Within ML-DFT-r2SCAN, Dy$_5$MgZn$_3$Ni (space group I4/m) is found to have a root mean square (RMS) electron velocity on the Fermi surface of 3.14 ×10⁵ m/s.